Approximate values from a learned model for known or invented materials (not first-principles results):

[ML-r²SCAN] TbZn7As16 (I222), (010) surface: surface energy = 0.51 J/m2
[ML-r²SCAN] CaYLi4 (Imm2): shear modulus = 9.4 GPa
[an ML model of the study of adsorption in HSE06+D4 (starting from r2SCAN's structures)] CoGa(AlO3)2 (R-3), (10-14) surface: adsorption energy of H by HSE06+D4 = -1.94 eV
[ML-RPBE] RuCoMn2 (Imm2, No. 44), (110) surface: adsorption energy of S by RPBE = -2.17 eV
[ML-r2SCAN+rVV10 with HSE06 band edges] hexagonal PtSb(10-11) contact to trigonal Te(10-10) (remark: this method failed a lab check): electron barrier = 0.32 eV
[ML-r²SCAN] amorphous Co75Y12Al7B6 alloy (remark: a learned potential made the glass): formation energy = -0.01 eV/atom
[ML-r²SCAN] K3BiCd2O6 (C2/m), temperature: 300: mean lattice thermal conductivity with one isotope of each element at 300 K by the Boltzmann equation in r2SCAN = 3.6 W/(m K)
[ML-r²SCAN] Pt7Mg12La2 (P-6, No. 174): estimated band gap = 0.00 eV
[ML-r²SCAN] RhCo2ScC (P4/mmm, No. 123), (100) surface: surface energy = 2.19 J/m2
[ML-r²SCAN] CoRhGe (Cmcm): formation energy = -0.21 eV/atom
[ML-r²SCAN] ordered GeSe0.5S0.5 (Pm, No. 6): static dielectric constant = 20.5
[ML-HSE06 with spin-orbit coupling where it matters, averaged at 300 K, over all directions] YSbSe3 (Cmc21, No. 36), carriers: both: mean hole mass in HSE06 = 0.52 mₑ
[ML-r²SCAN] Ni15Co5ZnAl3 (P4/mmm, No. 123), (111) surface: adsorption energy of H by r2SCAN = -0.72 eV
[ML-HSE06 + spin-orbit coupling] Ga0.5625In0.4375As/Al0.9375In0.0625As heterojunction on GaP(110) (remark: this method failed a lab check): electron barrier from the first layer into the second = 0.09 eV
[ML-r2SCAN+rVV10] SrK2ZrCl8 (P21/m): estimated band gap = 3.73 eV
[ML-r²SCAN] Sr3HoV4Zn8 (Fm-3m): resistivity at 300 K = 83 μΩ cm
[ML-r2SCAN+rVV10 with HSE06 band edges] LiF(110)–CuPd(110) interface: electron barrier = 6.25 eV
[ML-HSE06] Bi2Pd2O7 (Fd-3m) (remark: without LO-TO splitting): highest zone-center phonon = 652 cm-1
[ML-r2SCAN+D4] C2ONSeF (Pca21, No. 29), (101) surface: surface energy = 0.11 J/m2
[ML-r2SCAN+rVV10] Mg3PdO6H6Cl2 (C2/m, No. 12): electron effective mass = 3.3 m_e
[ML-r2SCAN and r2SCAN+rVV10] In2BiSe4 (P4/nnc, No. 126): static dielectric constant = 16.5
[ML-r²SCAN] ZrAu2Pt2O5 (P21/m, No. 11): bulk modulus = 155 GPa
[ML-r²SCAN] Ga8Cu7NaO16 (C2/m, No. 12), (20-1) surface: surface energy = 0.80 J/m2
[ML-r2SCAN+rVV10] C7H13BrN2O (R-3): bulk modulus = 12.9 GPa
[ML-PBEsol] CaHf5TaSn2Ge4 (Amm2), (010) surface: work function = 3.46 eV
[ML-r²SCAN] Ag/GaP(001) stack: interface energy = 1.04 J/m²
[ML-RPBE] Cu3Sn (Pm-3m), (111) surface: adsorption energy of H by RPBE = -0.17 eV
[ML-r2SCAN+rVV10] Bi(0001)–monolayer GaS interface: unrelaxed work of separation = 0.21 J/m²
[ML-r2SCAN with hybrid band edges] amorphous Sr0.8Al0.2O1.1/SiGe interface (remark: a learned potential made the glass; this method failed a lab check): electron barrier = 1.60 eV
[ML-r²SCAN] Cs6AlSb3 (P21/m): electronic permittivity by r2SCAN = 6.49
[ML-r2SCAN+rVV10] Zr15In2Hg2Ir (R-3c), neutral Hg vacancy, Hg-rich: formation energy = 3.49 eV
[ML-r²SCAN] N in Pt at 850 K: free energy of segregation to grain boundaries = -0.32 eV